Estimates for ideal, clean interfaces

| compound | theory | remark | work of separation [J/m²] |
|---|---|---|---|
| LiF(110)/Pd(001) interface | surrogate r2SCAN+rVV10 | this method failed a lab check: a work of adhesion's change between two substrates | 0.6 |
| P6_3/mmc Mg(10-10) grown on P6_3/mcm Zr5Si3(0001) | surrogate r2SCAN+rVV10 | - | 2 |
| I4_1/amd WB(001) grown on F-43m BAs(100) | surrogate r2SCAN+rVV10 | this method failed a lab check: work of separation | 2.3 |
| C2/m NbTe2(20-1) grown on I4/mmm ZrH2(101) | surrogate r2SCAN+rVV10 | - | 0.9 |